Compound; Symmetry; System; Functional; Remark; Result
orthorhombic YSi(010)/tetragonal AgYTe₂(001) contact; -; -; ML-r²SCAN+rVV10 with HSE06 band edges; this method failed a lab check; electron barrier 0.27 eV
Bi₃Te₂Se; P3̄m1; single Bi ↔ Te site swap, charge: 0; ML-r²SCAN+rVV10; -; energy to exchange two nearby atoms 0.03 eV
Ba₀.₅Sr₀.₅TiO₃/Sr₀.₅Ca₀.₅ZrO₃ interface, pseudomorphic on K₀.₅Ag₀.₅TaO₃(001); -; -; an ML model of a dielectric-dependent hybrid with spin–orbit coupling; this method failed a lab check; hole barrier from the first layer into the second 0.84 eV
CaCr2Fe15SiC2; P63mc; -; ML-r2SCAN; -; plasma frequency 1.90 eV
C₁₀H₁₄Br₂Ru; P1̄; -; ML-r²SCAN+rVV10; -; hole mass 18.5 m_e
SnPd2O4; Imma; (101) surface; ML-r2SCAN; -; surface energy 1.12 J/m²
Hf3AuAl2; Cmmm; -; ML-r2SCAN; -; bulk modulus 130 GPa
In₂Te₃; I2₁2₁2₁; (1 0 1) face, from the bulk band edges; ML-r²SCAN+rVV10; -; ionization energy 5.44 eV
cubic NbC(100) deposited on rhombohedral BiAlO₃(112̄0); -; -; ML-r²SCAN+rVV10; this method failed a lab check; work of separation 1.73 J/m²
MgSnN2; I-42d; Mn on Sn's site; ML-DD-RSH-CAM; further charges may be stable; transition level above valence band (+1/0) 0.99 eV
fcc Al(100)/cubic K₂PdCl₆(100) contact; -; -; ML-r²SCAN+rVV10 with HSE06 band edges; this method failed a lab check; electron barrier 0.58 eV
GeSbF₅; P1; (1 0 1̄) face, from the bulk band edges; ML-r2SCAN; -; ionization energy 7.30 eV